Surrogate-model predictions

Fm-3m Xe(111) on I-42m Cu2WS4(001) by ML-predicted r2SCAN+rVV10 -> W_sep 0.16 J/m2